A fitted model's guesses for known or invented materials

Compound & Symmetry & Theory & Reflectance (633 nm) [%] \\
\hline
Zr4CoRh & I422 & ML-r2SCAN & 59.9 \\
GaMo$_6$NiPt & P-6m2 & ML-r2SCAN & 62.1 \\
AsPd$_4$S$_5$ & C2/m & ML-r2SCAN+rVV10 & 49.4 \\
Al$_7$Au$_7$CdSSi$_8$ & R3 & ML-r2SCAN & 44.8 \\
Al$_4$Ge$_2$MoW$_2$ & C2 & ML-r2SCAN & 45.9 \\
BaCaPt$_3$ & P4/nmm & ML-r2SCAN & 47.8 \\
Cd$_7$Co$_7$Dy$_{32}$MnSn & P-4m2 & ML-r2SCAN & 54.1 \\
Mg$_2$NiPt & Cmcm & ML-r2SCAN & 63.7 \\
Pd$_8$Si$_2$Zn & C2/m & ML-r2SCAN & 58.8 \\
Sb$_2$ScZn & C222$_1$ & ML-r2SCAN+rVV10 & 53.8 \\
CoPt$_2$Sc$_3$ & Cmmm & ML-r2SCAN & 50.5 \\
Al$_2$B$_3$Cu$_3$Ho$_2$Pt$_6$ & R3m & ML-r2SCAN & 56.0 \\
GaHf$_3$Sc$_3$Si$_2$ & P-62m & ML-r2SCAN & 54.1 \\
HfPd$_8$Te$_2$ & C2/m & ML-r2SCAN & 53.6 \\
Bi$_3$Se$_4$ & C2/m & ML-r2SCAN+rVV10 & 43.7 \\
MoRhV$_{14}$ & P-1 & ML-r2SCAN & 59.3 \\